Estimated by a model fitted to DFT

Calculations on V$_2$GaC(0001) [P6$_3$/mmc]/HfO$_2$(110) [Fm$\bar{3}$m] with estimated r2SCAN+rVV10 (remark: this method failed a lab check: work of separation) yield a work of separation (WoS) of 2.56 J m-2.
Calculations on Ru(10$\bar{1}$0) [P6$_3$/mmc]/CaTi$_2$O$_4$(001) [Cmcm] with estimated r2SCAN+rVV10 yield a work of separation (WoS) of 2.61 J m-2.
With estimated r2SCAN+rVV10, we obtain for C2/m Ni3Sn4(001) on P4/nmm BaHfN2(001) (remark: this method failed a lab check: work of separation) a work of separation (WoS) of 0.89 J m-2.
With estimated r2SCAN+rVV10, we obtain for the La(001)–MoSi$_2$(101) interface (remark: this method has passed no lab check, and failed one on pairs that react) an interfacial cleavage energy of 2.99 J m-2.
With estimated r2SCAN+rVV10, we obtain for Pd(001) on BeAl2O4(100) (olivine structure) (remark: this method failed a lab check: a work of adhesion's change between two substrates) an interfacial cleavage energy of 1.73 J m-2.
With estimated r2SCAN+rVV10, we obtain for ThTe(110) [Pm$\bar{3}$m]/InGaP$_2$(112) [P$\bar{4}$m2] [zincblende (110)] (remark: this method failed a lab check: work of separation) a work of separation (WoS) of 1.58 J m-2.
With estimated r2SCAN+rVV10, we obtain for NiSb$_2$(101) [Pnnm]/ZnIn$_2$Te$_4$(100) [I$\bar{4}$] (remark: this method failed a lab check: work of separation) a work of separation (WoS) of 0.6 J m-2.
Calculations on SrHg(100) [Pm$\bar{3}$m]/Cu$_2$CdGeSe$_4$(001) [I$\bar{4}$2m] with estimated r2SCAN+rVV10 (remark: this method failed a lab check: work of separation) yield a work of separation (WoS) of 2.47 J m-2.
With estimated r2SCAN+rVV10, we obtain for Pt$_3$Si(11$\bar{1}$) [C2/m]/Co$_2$FeAl(100) [Fm$\bar{3}$m] a work of separation (WoS) of 3.9 J m-2.
With estimated r2SCAN+rVV10, we obtain for Pd$_3$S(111) [Cmcm]/NaN$_3$(01$\bar{1}$2) [R$\bar{3}$m] (remark: this method failed a lab check: work of separation) a work of separation (WoS) of 0.67 J m-2.
Calculations on Ta$_2$Te$_3$(20$\bar{1}$) [C2/m]/KI(110) [Fm$\bar{3}$m] with estimated r2SCAN+rVV10 (remark: this method failed a lab check: work of separation) yield a work of separation (WoS) of 0.24 J m-2.
Calculations on Ta$_5$N$_6$(10$\bar{1}$0) [P6$_3$/mcm]/Fe$_2$B(001) [I4/mcm] with estimated r2SCAN+rVV10 yield a work of separation (WoS) of 4.85 J m-2.
Calculations on I4/mcm Ta2B(001) on Fm-3m HfN(100) with estimated r2SCAN+rVV10 yield a work of separation (WoS) of 2.94 J m-2.
With estimated r2SCAN+rVV10, we obtain for TaN(100) [Fm$\bar{3}$m]/Ba$_2$ZnN$_2$(001) [I4/mmm] (remark: this method failed a lab check: work of separation) a work of separation (WoS) of 0.93 J m-2.
Calculations on PtGe$_2$(010) [Pnnm]/Ba$_2$BiSbO$_6$(01$\bar{1}$2) [R$\bar{3}$] with estimated r2SCAN+rVV10 (remark: this method failed a lab check: work of separation) yield a work of separation (WoS) of 1.06 J m-2.
With estimated r2SCAN+rVV10, we obtain for SrMg(110) [Pm$\bar{3}$m]/BaTiO$_3$(110) [P4mm] (remark: this method failed a lab check: work of separation) a work of separation (WoS) of 1.91 J m-2.
With estimated r2SCAN+rVV10, we obtain for Ag(110) [Fm$\bar{3}$m]/RbO(013) [Immm] (remark: this method failed a lab check: work of separation) a work of separation (WoS) of 0.38 J m-2.
Calculations on YGe$_3$(010) [Cmcm]/CuInSe$_2$(110) [I$\bar{4}$2d] with estimated r2SCAN+rVV10 (remark: this method failed a lab check: work of separation) yield a work of separation (WoS) of 1.67 J m-2.
Calculations on F-43m CdS(110) on Fm-3m SrCl2(110) with estimated r2SCAN+rVV10 yield a work of separation (WoS) of 0.4 J m-2.
With estimated r2SCAN+rVV10, we obtain for Cmc21 Bi2GeO5(110) on Fm-3m KH(100) a work of separation (WoS) of 0.57 J m-2.
With estimated r2SCAN+rVV10, we obtain for TbMg(110) [Pm$\bar{3}$m]/V$_3$Si(110) [Pm$\bar{3}$n] a work of separation (WoS) of 2.9 J m-2.
With estimated r2SCAN+rVV10, we obtain for Ta$_5$Si$_3$(101) [I4/mcm]/Pt$_3$Si(11$\bar{1}$) [C2/m] a work of separation (WoS) of 4.54 J m-2.
Calculations on V$_6$Si$_5$(011) [Ibam]/Mo$_2$B(101) [I4/mcm] with estimated r2SCAN+rVV10 yield a work of separation (WoS) of 4.74 J m-2.
With estimated r2SCAN+rVV10, we obtain for MoSi$_2$(001) [I4/mmm]/ZrB$_2$(10$\bar{1}$1) [P6/mmm] a work of separation (WoS) of 3.36 J m-2.